Estimated by a model fitted to DFT

Within estimated HSE06, the first-neighbour pair formed by substitutional C on the Zr site and Zn on the Zr sublattice in HfZrO4 (Pc) (an ordered alloy) is found to have a E_B (neutral) of 1.26 eV. One Sb atom in place of a host Ge atom with the C_i defect as its nearest neighbour in Ge-I was studied in ML-predicted HSE06, where its pair binding energy at total charge -1 equals 0.55 eV. The S_O-Y_Hf complex in monoclinic HfO2 was studied in ML-HSE06, where its complex binding energy with E_F at the conduction band's bottom equals 0.11 eV. Within estimated HSE06, gallium-site cadmium next to interstitial vanadium in hexagonal GaN is found to have a binding energy (positive if they attract) (between neutral defects) of 3.4 eV. One Ga atom in place of a host Sb atom with the F_Sb substitutional defect as its nearest neighbour in zinc-blende GaSb was studied in surrogate HSE06, where its charge-neutral pair binding energy equals 1.22 eV. Within estimated HSE06, Nb substituting for Zr in the first coordination shell of Ta on the Zr sublattice in monoclinic ZrO2 is found to have an energy lowering upon pairing, Nb_Zr(-1) + Ta_Zr(0) → Nb_Zr–Ta_Zr(-1) of 0.09 eV. Nb on the Ga sublattice with Be on the Ga sublattice as its nearest neighbour in zinc-blende GaAs (F-43m) was studied in estimated HSE06 (remark: shallow levels aren't counted), where its location of ε(+1/0) above the valence band edge equals 0.65 eV. The +3 state of Cl on the O site paired with a O vacancy in hexagonal La2O3 was studied in ML-estimated HSE06, where its activation energy for migration equals 1.31 eV. Within surrogate HSE06, one K atom in place of a host Sn atom directly beside the S-on-O substitution in litharge-type SnO (remark: shallow levels aren't counted) is found to have a +1/0 level, VBM-referenced of 0.33 eV. Within ML-estimated HSE06, Ti substituting for Al beside Ga substituting for N in wurtzite AlN (P63mc) is found to have a charge-neutral pair binding energy of 1.68 eV. The O_i defect paired with substitutional W on the Al site at nearest-neighbour distance in α-Al2O3 (R-3c) was studied in ML-HSE06, where its binding energy (Fermi level at mid-gap) equals 2.1 eV. The Li_i-O_i complex in cubic Y2O3 (Ia-3) was studied in estimated HSE06, where its energy gain upon Li_i(+1) + O_i(-2) → Li_i–O_i(-1) equals 0.79 eV. The B_Ga substitutional defect with a single Cl atom replacing O as its nearest neighbour in beta-Ga2O3 (C2/m) was studied in ML-estimated HSE06, where its pair binding energy at total charge +1 equals 0.84 eV. Mg on Al's site next to W on Al's site in rhombohedral LaAlO3 was studied in ML-predicted HSE06 (remark: shallow levels aren't counted), where its transition level above valence band (+2/+1) equals 3.01 eV. Within ML-predicted r2SCAN, the +1 state of Ga on interstitial sites in rutile SnO2 is found to have a rate-limiting migration barrier of 0.79 eV. Within ML-predicted HSE06, a complex of substitutional phosphorus on the carbon sublattice and interstitial cobalt in diamond (C) (remark: shallow levels aren't counted) is found to have a +1/0 level relative to the VBM of 2.98 eV. Within estimated r2SCAN, the interstitial Pd atom in charge state +2 in InGaAs2 (P-4m2) (ordered zinc-blende) is found to have an activation energy for migration of 0.54 eV. An In_Si substitution next to a nitrogen atom at an interstitial site in c-Si was studied in surrogate HSE06, where its E_B (neutral) equals 1.45 eV. Al on the N site paired with a N vacancy in ZrN (Fm-3m) (rock-salt) was studied in estimated r2SCAN, where its migration energy equals 4.04 eV. The In_Si-Cr_i complex in β-Si3N4 was studied in estimated HSE06, where its pair binding energy for a Fermi level at the valence band's top equals 1.53 eV. Within estimated HSE06, Sr_i in charge state +2 in MoS2 (P63/mmc) (bulk 2H) is found to have a long-range migration barrier of 1.37 eV. Sodium replacing a boron atom next to a potassium atom at an interstitial site in zinc-blende BN was studied in ML-HSE06 (remark: shallow levels aren't counted), where its position of the +1/0 level above the VBM equals 0.83 eV. Vacancy-mediated O_Si (V_Si partner), q = 0 in 3C-SiC was studied in estimated HSE06, where its migration barrier equals 6.76 eV. The Hf interstitial in the +2 charge state in orthorhombic YF3 was studied in ML-r2SCAN, where its energy barrier for diffusion (excluding formation) equals 1.94 eV. Within surrogate hybrid DFT (HSE06), interstitial H next to interstitial vanadium (V, which isn't a vacancy) in Si2N2O (Cmc21) (remark: shallow levels aren't counted) is found to have a transition level above valence band (0/-1) of 5.5 eV. The As_O-As_O complex in rock-salt MgO was studied in ML-estimated HSE06, where its binding energy (positive if they attract) (As_O(-1) + As_O(0) → As_O–As_O(-1)) equals 1.03 eV. One Sr atom in place of a host Ti atom as a nearest neighbour of substitutional Te on the O site in rutile TiO2 was studied in ML-predicted HSE06 (remark: shallow levels aren't counted), where its transition level above valence band (0/-2) equals 1.64 eV. An extra Ce atom between lattice sites adjacent to Li at an interstitial site in fluorite CeO2 was studied in estimated HSE06, where its energy released by the reaction Ce_i(+1) + Li_i(+1) → Ce_i–Li_i(+2) equals 0.2 eV. Substitutional Cl on the S sublattice paired with Zr in place of one W atom in bulk 2H-WS2 was studied in ML-estimated HSE06, where its binding energy (positive if they attract) (between neutral defects) equals 2.04 eV. Cl on O's site next to Ge on Zr's site in zircon-type ZrSiO4 was studied in ML-HSE06 (remark: shallow levels aren't counted), where its +1/-1 charge-state transition energy above the VBM equals 4.34 eV. Bi_Ti–V_Ti pair in Ti (P63/mmc) (hcp) was studied in estimated r2SCAN, where its migration energy equals 0.75 eV. The I_O-V_O pair [-1] in BeO (P63mc) (wurtzite) was studied in ML-predicted r2SCAN, where its diffusion barrier equals 5.72 eV.